These calculated values have been blurred a little, so none is exact.

Going by approximate HSE06, the impurity energy in bulk Si0.5Ge0.5 relative to bulk silicon for the copper interstitial defect at the interface formed by Si0.5Ge0.5 on the (110) face of silicon (1.19×10¹⁴ per cm²) (remark: the alloy is an ordered stand-in) should be about 0.21 eV.
Checked the approximate HSE06 E_bind (neutral defects, positive means attraction) for a B–N defect pair (B_Ga–N_As) in zinc-blende GaAs and got about -0.61 eV.
The approximate r2SCAN+rVV10 with HSE06 band edges functional places the CBO (PbBi2Te4 − MoTe2) for a bilayer with PbBi2Te4 on top of MoTe2 (remark: unreliable, as it has next to no gap) at about -1.0 eV.
The approximate HSE06 data give the metastable double acceptor level (-/2-) below Ec for a Ca–F defect pair (Ca_Al–F_O) in alpha-Al2O3 as about 0.91 eV.
The approximate HSE06 functional places the energy to transfer the dopant from the Al0.5Ga0.5As interior to the interface for substitutional S on the As site at the Al0.5Ga0.5As/GaAs(001) interface (1.56×10¹⁴ per cm²) at about -0.02 eV.
Approximate HSE06 predicts the double donor level (2+/+) below Ec for Ti on the Zr site (Ti_Zr) in monoclinic ZrO2 (remark: the host may rearrange around Ti_Zr(+2)) to be 4.92 eV.
The table lists the approximate r2SCAN energy of the lowest-lying structure found with net charge 0 and pair distance 4.12 Å, referenced to the closest pair for F on O's site next to N on O's site in rutile SnO2 (P42/mnm) as about 0.50 eV.
Note on In for Ge in the film (site 17, with 5 Ti, 1 Ge and 3 Si as neighbours) at a contact of amorphous Ti0.50(Si,Ge)0.50 on Si0.5Ge0.5, wide sample 3: ΦBn shift with approximate r2SCAN (VASP, unrelaxed) is about 0.19 eV.
The approximate r2SCAN+rVV10 with HSE06 band edges result for the VBO (Cu2WS4 − Bi2Te2S) of a bilayer with Bi2Te2S on top of Cu2WS4 (remark: this method failed a lab check: barrier for holes) is -0.4 eV.
Note that the approximate r2SCAN metastable acceptor ionization energy (0/-) for a Be–C defect pair (Be_Ga–C_O) in monoclinic Ga2O3 is 2.08 eV.
